Values estimated by a neural network (not simulated directly)

amorphous 93SiO2-7HfO2 (mol%) was studied in ML-r2SCAN with HSE06's shift (remark: a learned potential made the glass; this method failed a lab check), where its estimated Tauc band gap equals 6.9 eV.
SrMg(110)/CuBr(110) was studied in ML-r2SCAN+rVV10 (remark: this method failed a lab check), where its work of interfacial separation equals 1.5 J/m2.
Within an ML model of the study of a defect (r2SCAN+rVV10, against HSE06's band edges), Br_i in strontium palladium arsenide (Sr3PdAs2) [No. 62] (remark: further charges may be stable) is found to have a defect formation energy (DFE) with EF at the center of the band gap, under defect-favoring growth conditions of 2.1 eV.
V_Ti in thallium titanium tungsten oxide (Tl2TiW3O12) [No. 5] (in the growth that favours it most) was studied in ML-r2SCAN with HSE06 band edges (remark: further charges may be stable), where its E_form (EF at midgap) equals 3.7 eV.
The (01-18) surface of NaMg2TaN4 [R-3m] was studied in ML-DFT-r2SCAN, where its electron work function equals 4.1 eV.
Within ML-DFT-r2SCAN, BaTb2Te4 [Pnma] is found to have a shear modulus μ of 22 GPa.
Within ML-DFT-r2SCAN, ZnNiTiO4 [P4122] is found to have an average LTC at room temperature excluding isotope scattering, from r2SCAN Boltzmann transport calculations of 12 W m⁻¹ K⁻¹.
VB2(10-12)/FeNi(001) was studied in ML-r2SCAN+rVV10 (remark: this method failed a lab check), where its work of interfacial separation equals 4.7 J/m2.
zinc hafnium tantalum oxide (ZnHfTa2O8) [No. 15] was studied in ML-DFT-HSE06, where its ε_inf equals 4.4.
Within ML-HSEsol, Zn9SnS10 [C2] is found to have an ε_inf of 5.8.
ML PtS2 in contact with Sn(101) was studied in ML-r2SCAN+rVV10, where its unrelaxed W_sep equals 0.5 J/m2.
Within ML-r2SCAN+rVV10, La6SbBi2Se3 [No. 12] is found to have a compression modulus of 63 GPa.
Within ML-DFT-r2SCAN, Al15C8BiS8 [C2] (at 300 K) is found to have a phonon thermal conductivity of the isotopically pure crystal of 17 W m⁻¹ K⁻¹.
the junction between Zn0.75Mg0.25Se and Hg0.25Zn0.5Mg0.25S on GaSb(110) was studied in ML-HSE06+SOC (remark: this method failed a lab check), where its conduction band offset of the second layer with respect to the first layer equals -0.4 eV.
Within ML-DFT-HSE06, ordered CaTe0.8S0.2 [No. 71] is found to have an estimated Eg of 2.2 eV.
BL Ba2Al2Se5 was studied in ML-r2SCAN+rVV10 (remark: this method failed a lab check), where its interlayer separation energy equals 0.28 J/m2.
Within ML-DFT-PBEsol, MgZr8Fe2Pb4N4 [No. 6] is found to have a shear modulus μ of 54 GPa.
Within ML-DFT-r2SCAN, titanium gallium carbide (Ti2GaC) [No. 194] is found to have a ρ(300 K) of 14 μΩ·cm.
Au(001) on LaInO3(001) was studied in ML-r2SCAN+rVV10 (remark: this method failed a lab check), where its work of separation (WoS) equals 1.1 J/m2.
Within ML-r2SCAN+rVV10, Ag2BaSnS4(001)/HgCdO2(100) (remark: this method failed a lab check) is found to have a work of interfacial separation of 0.6 J/m2.
Mg3WV4 intermetallic [No. 123] was studied in ML-DFT-r2SCAN, where its ωp equals 2.8 eV.
Within ML-DFT-r2SCAN, Hf6Ta6Pd9Se12S [No. 119] is found to have an estimated Eg of 0.0 eV.
the junction between Si0.15625Ge0.84375 and GaAs0.6875Sb0.3125 on Ge(110) was studied in ML-HSE06+SOC (remark: this method failed a lab check), where its conduction band offset of the second layer with respect to the first layer equals 0.1 eV.
Within ML-r2SCAN+rVV10, amorphous 67.4SiO2-12.4B2O3-20.2CaO (mol%) (remark: a learned potential made the glass) is found to have an energy of formation ΔEf of -3.0 eV/atom.
Within ML-DFT-r2SCAN, MgSbSe2Br [No. 12] is found to have a clamped-ion permittivity ε∞ computed with the r2SCAN functional of 7.3.
Within ML-DFT-r2SCAN, amorphous Mg64Y36 oxide (remark: a learned potential made the glass) is found to have an estimated Eg including tail states of 3.6 eV.
Within ML-r2SCAN+rVV10, Pr3UN4 [P2/c] is found to have a shear modulus μ of 92 GPa.
Ni3Ag6Br8Cl4 [No. 65] was studied in ML-r2SCAN+U, where its estimated Eg equals 1.4 eV.
NaCl(100) grown on Cu2WS4(001) was studied in ML-r2SCAN+rVV10 with HSE06 band edges, where its valence band offset of the film with respect to the substrate equals -1.2 eV.
Within ML-r2SCAN+rVV10, U3H6C12SBr7O10 [No. 160] is found to have a mh* of 34 m₀.
Pm-3m KMgF3(100) on Imma NiFe2O4(011) [spinel (111)], fit 3 was studied in ML-r2SCAN+rVV10 with HSE06 band edges, where its valence band offset of the film with respect to the substrate equals -3.3 eV.
Within ML-r2SCAN+rVV10, BL RhBr3 (remark: this method failed a lab check) is found to have an interlayer separation energy of 0.23 J/m2.